ML-r²SCAN+rVV10 gives bilayer TaNi2Te3 (remark: this method failed a lab check) a work of separation of 0.35 J m⁻².
ML-r²SCAN+rVV10 gives double-layer HfZrSe<sub>4</sub> (remark: this method failed a lab check) a work of separation of 0.29 J m⁻².
ML-r²SCAN+rVV10 predicts that bilayer ThTe4I (remark: this method failed a lab check) has a work of separation of 0.28 J m⁻².
ML-r²SCAN+rVV10 predicts that bilayer VO2I (remark: this method failed a lab check) has a work of separation of 0.28 J m⁻².
ML-r²SCAN+rVV10 predicts that double-layer NbFeTe<sub>3</sub> (remark: this method failed a lab check) has a work of separation of 0.34 J m⁻².
ML-r²SCAN+rVV10 predicts that double-layer ZrTe<sub>5</sub> (remark: this method failed a lab check) has a work of separation of 0.27 J m⁻².
ML-r²SCAN+rVV10 gives double-layer NiTl<sub>2</sub>S<sub>4</sub> (remark: this method failed a lab check) a work of separation of 0.38 J m⁻².
ML-r²SCAN+rVV10 gives double-layer ZrSeS (remark: this method failed a lab check) a work of separation of 0.28 J m⁻².
ML-r²SCAN+rVV10 gives bilayer ZrTe (remark: this method failed a lab check) a work of separation of 0.49 J m⁻².
ML-r²SCAN+rVV10 predicts that double-layer LiSbO<sub>2</sub> (remark: this method failed a lab check) has a work of separation of 0.28 J m⁻².
ML-r²SCAN+rVV10 predicts that bilayer TiNbS4 (remark: this method failed a lab check) has a work of separation of 0.35 J m⁻².
ML-r²SCAN+rVV10 predicts that double-layer V<sub>2</sub>O<sub>5</sub> (remark: this method failed a lab check) has a work of separation of 0.43 J m⁻².
ML-r²SCAN+rVV10 predicts that double-layer Nb<sub>2</sub>PtS<sub>6</sub> (remark: this method failed a lab check) has a work of separation of 0.35 J m⁻².
ML-r²SCAN+rVV10 predicts that double-layer MoNCl<sub>3</sub> (remark: this method failed a lab check) has a work of separation of 0.16 J m⁻².
ML-r²SCAN+rVV10 predicts that double-layer TaOsTe<sub>4</sub> (remark: this method failed a lab check) has a work of separation of 0.36 J m⁻².
ML-r²SCAN+rVV10 gives bilayer TaIrS4 (remark: this method failed a lab check) a work of separation of 0.34 J m⁻².